Surrogate-model predictions

compound; case; functional; migration barrier [eV]
rock-salt ZrN; ruthenium–vacancy pair moving on the zirconium sublattice; ML-predicted DFT-r2SCAN; 3.77